# A fitted model's guesses for known or invented materials (not calculations)

[ML-r²SCAN+rVV10 shifted to the HSE06 gap] CrOF4 (Amm2): optical birefringence (λ → ∞) = 0.115
[ML-DFT-r2SCAN] Bi8Pd8HfY7 (F-43m): interband ε2 at 2 eV = 17.9
[ML-DFT-r2SCAN] CuPd5Mg6 (Immm): transverse speed of sound = 2.15 km s⁻¹
[ML-r²SCAN+rVV10] Ba3CaH2S3 (P4/mmm): transverse speed of sound = 2.58 km s⁻¹